Estimates for ideal, clean interfaces

Formula; Method; Remark; Result
cubic PrHg(110) on hexagonal HfB₂(101̄1); ML-r2SCAN+rVV10; -; work of interfacial separation 2.26 J/m²
rhombohedral B₁₃C₂(011̄5) on rhombohedral CsICl₂(011̄2); ML-r2SCAN+rVV10; this method failed a lab check: work of separation; work of interfacial separation 0.91 J/m²
Al₃Sc(111)/TiO₂(101) (anatase structure) interface; ML-r2SCAN+rVV10; this method failed a lab check: a work of adhesion's change between two substrates; work of separation (WoS) 1.32 J/m²
hexagonal Ta₂GaC(0001) on orthorhombic Cr₃C₂(001); ML-r2SCAN+rVV10; -; work of interfacial separation 5.34 J/m²